Approximate values from a learned model (not first-principles results)

[ML-r2SCAN+rVV10] LiAlSe2 in Fddd, temperature: 300 K: tunnelling percent of conductivity = 11.7
[ML-r2SCAN] SrNbSbO6 in P-31c, at 300 K: tunnelling percent of conductivity = 6.3
[ML-r2SCAN+U] Ca2FeBO5 in Ima2, temperature: 300 K: tunnelling percent of conductivity = 30.6
[ML-r2SCAN+rVV10] CsAuS in Cmcm, temperature: 300 K: tunnelling percent of conductivity = 6.5
[ML-r2SCAN+rVV10] K3RhCl9O in P63/mmc, at 300 K: tunnelling percent of conductivity = 31.9
[ML-r2SCAN] Nd2O2S in P-3m1, temperature: 300 K: tunnelling percent of conductivity = 0.8
[ML-r2SCAN+U] DyAlVO5 in R-3, at 300 K: tunnelling percent of conductivity = 12.0
[ML-r2SCAN+U] K4Cu3O2(BO3) in Pnma, temperature: 300 K: tunnelling percent of conductivity = 30.6
[ML-r2SCAN] C21H15BrOS in P-1, at 300 K: tunnelling percent of conductivity = 21.4
[ML-r2SCAN] CaYAgSe2O in Cmcm, temperature: 300 K: tunnelling percent of conductivity = 18.9
[ML-r2SCAN+U] Ca6H5O15 in R32, temperature: 300 K: tunnelling percent of conductivity = 39.7
[ML-r2SCAN] Tl6SeO12 in P2/c, temperature: 300 K: tunnelling percent of conductivity = 21.0
[ML-r2SCAN] TaCo2SbO7 in C222, temperature: 300 K: tunnelling percent of conductivity = 10.6
[ML-r2SCAN] NaYO2 in R-3m, temperature: 300 K: tunnelling percent of conductivity = 2.1
[ML-r2SCAN] CaRuO4 in I41/a, at 300 K: tunnelling percent of conductivity = 18.1
[ML-r2SCAN] Al7O2F17 in Cc, temperature: 300 K: tunnelling percent of conductivity = 16.2
[ML-r2SCAN+rVV10] LiCaAs in Pnma, at 300 K: tunnelling percent of conductivity = 3.3
[ML-r2SCAN] KNaHf2Sc2S8 in P-1, temperature: 300 K: tunnelling percent of conductivity = 12.7
[ML-r2SCAN+U] SmFeTeO6 in P-31c, at 300 K: tunnelling percent of conductivity = 4.6
[ML-r2SCAN] pyrochlore Sc2Ge2O7, temperature: 300 K: tunnelling percent of conductivity = 21.7
[ML-r2SCAN] AuCrSe4 in P2/m, temperature: 300 K: tunnelling percent of conductivity = 0.4
[ML-r2SCAN+rVV10] BaCa2S3 in P-3m1, at 300 K: tunnelling percent of conductivity = 2.5
[ML-r2SCAN+rVV10] Hf2TiS6 in C2/m, temperature: 300 K: tunnelling percent of conductivity = 6.6
[ML-r2SCAN] YbMoO4Cl in P-1, temperature: 300 K: tunnelling percent of conductivity = 9.4
[ML-r2SCAN] Y2CS in R-3m, temperature: 300 K: tunnelling percent of conductivity = 1.0
[ML-r2SCAN] Ag2O in Pnma, temperature: 300 K: tunnelling percent of conductivity = 15.2
[ML-r2SCAN+rVV10] BaYAgSe3 in Cmcm, temperature: 300 K: tunnelling percent of conductivity = 7.7
[ML-r2SCAN+U] Al2Fe6P2O15 in P21/c, temperature: 300 K: tunnelling percent of conductivity = 10.7
[ML-r2SCAN+rVV10] YLiTe2 in P2/m, temperature: 300 K: tunnelling percent of conductivity = 4.5
[ML-r2SCAN+rVV10] Bi2Te2S in Cmce, at 300 K: tunnelling percent of conductivity = 13.3
[ML-r2SCAN] LaSiAlO5 in P31, temperature: 300 K: tunnelling percent of conductivity = 16.7
[ML-r2SCAN] K2B2SeO3 in C2, temperature: 300 K: tunnelling percent of conductivity = 24.6